Rough figures, taken from calculations and perturbed at random

{"formula": "monoclinic HfO2", "sg": "P21/c", "case": "nearest-neighbor pair of a Sn_Hf substitution and indium in place of one hafnium atom", "xc": "approximate HSE06", "energy gain upon In_Hf(-1) + Sn_Hf(0) → In_Hf–Sn_Hf(-1) [eV]": 0.3}
{"formula": "Hf0.5Zr0.5O2 in hafnia's polar orthorhombic form, with Hf and Zr in alternate (001) planes", "case": "complex of substitutional Sr on the Hf sublattice and Ti substituting for Hf", "xc": "approximate HSE06", "transition level above valence band (-2/-3) [eV]": 3.92}
{"formula": "cubic Y2O3", "sg": "Ia-3", "case": "Y vacancy", "xc": "approximate HSE06", "ε(0/-3) referenced to the valence band edge [eV]": 1.67}
{"formula": "diamond", "case": "nearest-neighbor pair of magnesium substituting for carbon and magnesium on the carbon site", "xc": "approximate HSE06", "remark": "Mg_C–Mg_C(+2) is lower with its parts further apart; Mg_C–Mg_C(+2) may not be converged; a lower state of Mg_C–Mg_C(+2) may be missing", "+2/-2 thermodynamic level (from VBM) [eV]": 1.17}